Estimates, from a fitted model

Table. ML-estimated band gap [eV].
BCl2Si3 | 1.87
Ba3V2Te4O16 | 3.05
Hg0.01Cd0.99Te | 1.40
AsPCo | 0.35
Cs2SnI5.3Cl0.7 | 1.32
P-3m1 Ca(MnO)2 | 1.30
MnP0.8As0.2Se3 | 2.07
In0.9Ga0.1AlP2 | 2.38
PtCu2MgS4 | 1.39
PrPS2O (P4/nmm, No. 129) | 2.64
MgLi2Ge | 0.88
Cs3As2B | 1.90
Sr3N2 (Ia-3, No. 206) | 1.02
Pbcn EuRbMo2O8 | 3.24
Tb2NCl3 | 3.47
LuLa3S6 | 2.11